* amorphous Si$_{0.48}$Ta$_{0.4}$Sc$_{0.12}$O$_{2.14}$: ML-HSE (remark: a learned potential made the glass) estimated band gap E$_g$ including band-tail states 5.07 eV
* amorphous Ga$_{19}$Ge$_{35}$Se$_{46}$: ML-r2SCAN+D3 (remark: a learned potential made the glass) estimated bandgap without tail states 1.52 eV
* amorphous As$_8$Sb$_{46}$Se$_{38}$Si$_8$: ML-r2SCAN+D3 (remark: a learned potential made the glass) estimated bandgap without tail states 1.23 eV
* amorphous As29Sb9Ba8S54: ML-r2SCAN+D3 (remark: a learned potential made the glass) estimated bandgap without tail states 1.97 eV
* amorphous Y$_{0.41}$Al$_{0.32}$Si$_{0.27}$O$_{1.635}$: ML-r²SCAN (remark: a learned potential made the glass) estimated band gap E$_g$ including band-tail states 4.49 eV
* amorphous Y44Si40Ta10Ge6 oxide: ML-r²SCAN (remark: a learned potential made the glass) estimated band gap E$_g$ including band-tail states 4.32 eV
* amorphous Sr$_{0.39}$Si$_{0.36}$Al$_{0.25}$O$_{1.485}$: ML-r²SCAN (remark: a learned potential made the glass) estimated band gap E$_g$ including band-tail states 4.21 eV
* amorphous As$_{34}$Sb$_{20}$Se$_{46}$: ML-HSE (remark: a learned potential made the glass) estimated bandgap without tail states 1.86 eV
* amorphous Mg74Sc26 oxynitride with 22% N: ML-r²SCAN (remark: a learned potential made the glass) estimated band gap E$_g$ including band-tail states 2.54 eV
* amorphous Si$_{0.59}$Al$_{0.32}$La$_{0.09}$O$_{1.795}$: ML-HSE (remark: a learned potential made the glass) estimated band gap E$_g$ including band-tail states 5.66 eV
* amorphous SiAlYO$_x$N$_y$ (Si:Al:Y = 59:27:14, O:N = 95:5): ML-HSE (remark: a learned potential made the glass) estimated band gap E$_g$ including band-tail states 5.22 eV
* amorphous As89La11 oxide: ML-r²SCAN (remark: a learned potential made the glass) estimated band gap E$_g$ including band-tail states 3.27 eV
* amorphous La$_{0.5}$Sc$_{0.35}$Si$_{0.15}$O$_{1.575}$: ML-r²SCAN (remark: a learned potential made the glass) estimated band gap E$_g$ including band-tail states 4.13 eV
* amorphous S$_{26}$Sb$_{15}$Te$_{59}$: ML-r2SCAN+D3 (remark: a learned potential made the glass) estimated bandgap without tail states 0.95 eV
* amorphous As$_{57}$Ga$_4$S$_{21}$Se$_{18}$: ML-HSE (remark: a learned potential made the glass) estimated bandgap without tail states 1.99 eV
* amorphous Ga$_{42}$S$_{11}$Sb$_8$Te$_{39}$: ML-HSE (remark: a learned potential made the glass) estimated bandgap without tail states 1.84 eV
* amorphous As$_3$Si$_{14}$Te$_{83}$: ML-r2SCAN+D3 (remark: a learned potential made the glass) estimated bandgap without tail states 1.02 eV
* amorphous As$_4$Ge$_{17}$Se$_{73}$Ta$_6$: ML-HSE (remark: a learned potential made the glass) estimated bandgap without tail states 2.27 eV
* amorphous Ga$_{18}$S$_{20}$Te$_{62}$: ML-HSE (remark: a learned potential made the glass) estimated bandgap without tail states 1.35 eV
* amorphous Ge33P13Ga3Te51: ML-HSE (remark: a learned potential made the glass) estimated bandgap without tail states 1.25 eV
* amorphous Al$_{0.44}$Si$_{0.33}$La$_{0.23}$O$_{1.665}$: ML-r²SCAN (remark: a learned potential made the glass) estimated band gap E$_g$ including band-tail states 4.32 eV
* amorphous Sb$_7$Se$_{86}$Si$_4$Te$_3$: ML-HSE (remark: a learned potential made the glass) estimated bandgap without tail states 1.95 eV
* amorphous S86La14 oxide: ML-r²SCAN (remark: a learned potential made the glass) estimated band gap E$_g$ including band-tail states 4.07 eV
* amorphous SiTiLaO$_x$N$_y$ (Si:Ti:La = 56:23:21, O:N = 90:10): ML-HSE (remark: a learned potential made the glass) estimated band gap E$_g$ including band-tail states 3.94 eV